Machine-learning estimates, not calculations

| formula | symmetry | system | functional | result |
|---|---|---|---|---|
| beta-Ga2O3 | C2/m | B on Ga's site next to S on O's site | ML-HSE06 | binding energy (positive if they attract) (between neutral defects) 0.69 eV |
| monoclinic HfO$_{2}$ | - | Mg incorporated on the Hf sublattice next to Mn incorporated on the Hf sublattice | ML-HSE06 | binding energy (positive if they attract) (Fermi level at mid-gap) -0.17 eV |
| θ-Al$_{2}$O$_{3}$ | C2/m, monoclinic | B incorporated on the Al sublattice next to Li incorporated on the Al sublattice | estimated HSE06 | binding energy (positive if they attract) (B_Al(0) + Li_Al(-2) → B_Al–Li_Al(-2)) 0.19 eV |
| 4H-SiC | P6$_{3}$mc, hexagonal | Be incorporated on the Si sublattice next to vanadium incorporated on the Si sublattice | surrogate HSE06 | binding energy (positive if they attract) (Be_Si(-1) + vanadium_Si(+1) → Be_Si–vanadium_Si(0)) 0.72 eV |
| monoclinic ZrO2 | P21/c | C on Zr's site next to a vacancy of O | ML-HSE06 | binding energy (positive if they attract) (between neutral defects) 1.8 eV |
| ordered Hf$_{0.5}$Zr$_{0.5}$O$_{2}$ | Pc, monoclinic | Ge incorporated on the Zr sublattice next to K incorporated on the Zr sublattice, modeled as an ordered alloy | ML-HSE06 | binding energy (positive if they attract) (Fermi level at the conduction band's bottom) -0.42 eV |
| rutile GeO$_{2}$ | P4$_{2}$/mnm, tetragonal | In incorporated on the Ge sublattice next to W incorporated on the Ge sublattice | ML-predicted HSE06 | binding energy (positive if they attract) (In_Ge(-1) + W_Ge(+1) → In_Ge–W_Ge(0)) 0.55 eV |
| cubic diamond (C) | - | substitutional B atom next to Mn in an interstitial position | ML-HSE06 | binding energy (positive if they attract) (Fermi level at mid-gap) 2.08 eV |
| w-AlN | - | La incorporated on the Al sublattice next to Li in an interstitial position | ML-estimated HSE06 | binding energy (positive if they attract) (Fermi level at the conduction band's bottom) 0.77 eV |
| wurtzite GaN | P6$_{3}$mc, hexagonal | Fe incorporated on the Ga sublattice next to Co in an interstitial position | ML-estimated HSE06 | binding energy (positive if they attract) (between neutral defects) 1.52 eV |
| alpha-quartz SiO2 | P3221 | vacancy of Si next to interstitial Cu | ML-estimated HSE06 | binding energy (positive if they attract) (between neutral defects) 6.6 eV |
| Ge-I | - | substitutional F atom next to Co in an interstitial position | estimated HSE06 | binding energy (positive if they attract) (F_Ge(0) + Co_i(+1) → F_Ge–Co_i(+1)) 0.99 eV |